Every entry in this file is a machine-learned estimate of what the listed functional would return, not a calculated or measured result. Some random noise has been added.

Based on ML-HSE06, the pair binding energy for an extra Ag atom between lattice sites and interstitial C side by side in SiGe (F-43m) (remark: all defects neutral) is estimated at about 0.81 eV.
The ML-HSE06 prediction for the pairing energy (isolated neutral defects minus neutral pair, positive if bound) of the Na_i defect and an interstitial Li atom in adjacent positions in the Ge (Fd-3m) lattice is 0.7 eV.
The table lists the ML-HSE06 neutral-interstitial binding energy for an extra Co atom between lattice sites held at a monovacancy with one Te substituted in its first shell in germanium as about 3.4 eV.
In ML-HSE06, the attachment energy (one extra neutral interstitial joining a neutral cluster, positive if bound) associated with the Mn interstitial trapped by a vacant site bordered by two Mg in substitutional positions in Ge (Fd-3m) is about 2.1 eV.
With ML-HSE06, the total binding energy for a vacant site bordered by one Bi and three N in substitutional positions in germanium (remark: all defects neutral) is 7.06 eV.
Within the ML-HSE06 approximation, the trapping energy (energy released when the neutral cluster binds one more neutral interstitial) for the Se2V complex in silicon with interstitial Fe attached takes the value 2.07 eV.
We consider the first-neighbour pair formed by a substitutional H atom and the Fe interstitial in germanium, for which the ML-HSE06 pair binding strength (energy by which the neutral pair lies below its separate neutral constituents) is 3.4 eV.
For N on the Si sublattice with interstitial Nb as its nearest neighbour in Si, ML-HSE06 gives the pair binding energy (energy of the isolated neutral defects minus that of the neutral pair) as 1.8 eV.
The entry for the P4V complex in silicon with interstitial Hf attached records the ML-HSE06 trap binding energy (last interstitial only, all species neutral, positive if trapped) as about 1.8 eV.
